Estimates, from a fitted model

For each compound: ML-estimated volume modulus [GPa]; ML-estimated highest phonon frequency [cm^-1]; ML-estimated isotropic shear modulus [GPa]
Mg0.033Zn0.011Hf0.044Al0.912N, 190 830 112
YSi4, 90 460 52
Fe1.85Mg0.15SiO4, 140 960 54
Na5LiP4Cl2O12, 42 1200 22.2
CeRhSb5, 80 210 41.6
minrecordite CaZnC2O6, 100 1400 43.8
TiPd2Mn, 140 230 44.2
NaRh4Sb12, 90 240 42.4